Estimated by a model fitted to DFT

Compound  System  Functional  Pair binding energy for a Fermi level at mid-gap [eV]
wurtzite AlN  single Sn atom replacing Al with S substituting for N as its nearest neighbour  ML-estimated HSE06  -0.8